Predictions of a model fitted to DFT for real and hypothetical materials (not simulated directly):

At the ML-r2SCAN meta-GGA level, Sr4SnN4 [P-1] shows an electronic contribution to the dielectric constant from r2SCAN of 5.94.